# ML estimates for possibly hypothetical materials (not simulated directly)

[ML-DFT-r2SCAN] Ta2Si on a GaAs(100) substrate: interfacial energy = 1.3 J m⁻²
[ML-DFT-r2SCAN] Au2Bi on a ZnSe(110) substrate: interfacial energy = 0.5 J m⁻²
[ML-DFT-r2SCAN] LaOs2 on an InGaP2(110) substrate: interfacial energy = -1.3 J m⁻²
[ML-DFT-r2SCAN] IrO2 on a CdS(0001) substrate: interfacial energy = 0.1 J m⁻²
[ML-DFT-r2SCAN] Lu on a Si(100) substrate, with interfacial S: interfacial energy = -2.1 J m⁻²
[ML-DFT-r2SCAN] V3Si on GaN(000-1): interfacial energy = 1.0 J m⁻²
[ML-DFT-r2SCAN] WNi4 on AlGaSb2(001): interfacial energy = 0.5 J m⁻²
[ML-DFT-r2SCAN] VNi3 on ZnTe(001): interfacial energy = 1.3 J m⁻²